A fitted model's guesses for real and hypothetical materials (not calculations):

NaAgFe2S4 in Pc, (011) surface by ML-r²SCAN -> ionization energy 5.5 eV
intermetallic La₅Ni₂Ga(211) slab in No. 140 by ML-RPBE -> ΔE_S (RPBE) -3.4 eV